Neural-network predictions for known or invented materials

the Cu-Ga-Sn compound CuGa3Sn in No. 11 was studied in ML-r2SCAN meta-GGA, where its −ε′/ε″ (633 nm) equals 1.1.
SrCaSc2In4 in R-3m was studied in ML-r2SCAN meta-GGA, where its −ε′/ε″ (633 nm) equals 0.1.
Within ML-r2SCAN meta-GGA, the Mg-In-Ga-Ni compound MgIn3Ga8Ni2 in No. 65 is found to have a −ε′/ε″ (633 nm) of 0.7.
Within ML-r2SCAN meta-GGA, yttrium tin nitride (Y2SnN) in No. 194 is found to have a −ε′/ε″ (633 nm) of 0.1.
La2PtZn2 in C2/m was studied in ML-r2SCAN meta-GGA, where its −ε′/ε″ (633 nm) equals 0.7.
Within ML-r2SCAN meta-GGA, the Y-Ga-In compound YGaIn2 in No. 63 is found to have a −ε′/ε″ (633 nm) of 0.4.
La3Pd4Hg7 in C2/m was studied in ML-r2SCAN meta-GGA, where its −ε′/ε″ (633 nm) equals 0.4.
Within ML-r2SCAN meta-GGA, nickel telluride (Ni3Te4) in No. 164 is found to have a −ε′/ε″ (633 nm) of 0.7.